Estimates from a network trained on simulations for possibly hypothetical materials:

Formula	Symmetry	Functional	Interband ε2 (0.75 eV)
Tb2MnIr3	No. 194	ML-r²SCAN	55